Machine-learning estimates, not calculations

Crystal	Symmetry	Case	Theory	Result
bixbyite In2O3	-	Mo_In substitution next to P in place of one O atom	ML-HSE06	binding energy of the +8 complex -3.83 eV
monoclinic ZrO2	-	Sc-on-Zr substitution and Zr on the O sublattice on neighbouring sites	surrogate HSE06	binding energy of the neutral pair 4.06 eV
wurtzite GaN	P63mc	complex of arsenic in place of one nitrogen atom and an Y_Ga substitution	ML-predicted HSE06	binding energy (positive if they attract) (As_N(0) + Y_Ga(0) → As_N–Y_Ga(0)) -0.37 eV
4H-silicon carbide	-	vanadium-for-Si substitution paired with a F-for-Si substitution	surrogate hybrid DFT (HSE06)	E_b (positive = bound) for E_F at the CBM 0.69 eV
beta-Si3N4	P63/m	In replacing a Si atom paired with an extra, interstitial Li atom	surrogate HSE06	reaction energy gain for In_Si(-1) + Li_i(-1) → In_Si–Li_i(-2) 0.13 eV
sinoite (Si2N2O)	-	empty O lattice site adjacent to Y substituting for Si	ML-estimated HSE06	binding energy for Y_Si(-1) + v_O(-1) → Y_Si–v_O(-2) 0.54 eV
tungstenite (WS2)	P63/mmc	Cl on S's site next to Ni on W's site	surrogate HSE06	Fermi-level-dependent binding energy at the conduction band's bottom 1.53 eV
HfZrO4	Pc	N substituting for O next to Zn on the Zr site, an ordered alloy	ML-predicted HSE06	complex binding energy, N_O(+5) + Zn_Zr(0) → N_O–Zn_Zr(+5) 3.23 eV
β-Ga2O3	C2/m	C_O substitutional defect paired with a single Ga vacancy at nearest-neighbour distance	surrogate HSE06	binding energy (positive if they attract) (between neutral defects) 5.95 eV
monoclinic HfO2	-	vacant Hf site beside La substituting for Hf	ML-estimated HSE06	binding energy (positive if they attract) (La_Hf(-1) + v_Hf(-4) → La_Hf–v_Hf(-5)) -0.21 eV
low quartz (SiO2)	-	Si vacancy paired with a F atom at an interstitial site	estimated HSE06	complex binding energy, v_Si(0) + F_i(+1) → v_Si–F_i(+1) 2.89 eV
rutile SnO2	-	C in place of one O atom paired with a Co interstitial	estimated HSE06	binding energy for E_F pinned at mid-gap -0.83 eV
alpha-quartz GeO2	P3121	S_O substitutional defect next to substitutional Sn on the Ge site	surrogate HSE06	neutral complex dissociation energy 0.22 eV
InGaZnO4	P2/m	first-neighbour pair formed by an extra Na atom between lattice sites and a vacancy on the Zn sublattice, an ordered alloy	estimated HSE06	complex binding energy with E_F at mid-gap 2.01 eV
SiGe, ordered as zinc blende (the real alloy is random)	-	N on the Si sublattice and the Si monovacancy side by side	ML-predicted HSE06	binding energy of the neutral pair 0.81 eV
diamond cubic Si	Fd-3m	Mo_Si-Sb_Si pair	estimated HSE06	fixed-charge binding energy (q = 0) 0.37 eV
hexagonal La2O3	P-3m1	lutetium in place of one lanthanum atom next to magnesium on the lanthanum site	ML-estimated HSE06	binding energy with the Fermi level at the conduction band's bottom 0.07 eV
zinc-blende GaAs	F-43m	Nb_Ga-Zn_Ga complex	ML-predicted HSE06	binding energy when E_F lies at the conduction band's bottom 0.05 eV
Ge-I	-	Sb_Ge-Mn_i complex	surrogate HSE06	binding energy of the 0 complex 0.16 eV
alpha-Al2O3	R-3c	nearest-neighbor pair of silicon replacing an aluminum atom and lithium replacing an aluminum atom	ML-HSE06	pair binding energy (Li_Al(-2) + Si_Al(-1) → Li_Al–Si_Al(-3)) -0.32 eV
bixbyite Y2O3	-	complex of substitutional aluminum on the yttrium sublattice and titanium substituting for yttrium	ML-estimated HSE06	binding energy of the neutral pair 0.29 eV
wurtzite BeO	-	complex of Ag replacing a Be atom and interstitial Cu	surrogate HSE06	complex binding energy for total charge 0 1.33 eV
zinc-blende InP	F-43m	Zr on the In site paired with interstitial Be	surrogate HSE06	binding energy (positive if they attract) (Zr_In(+1) + Be_i(0) → Zr_In–Be_i(+1)) 0.28 eV
bulk 2H-MoS2	-	Re on Mo's site next to interstitial Be	surrogate HSE06	charge-conserving binding energy for Re_Mo(0) + Be_i(+1) → Re_Mo–Be_i(+1) 0.32 eV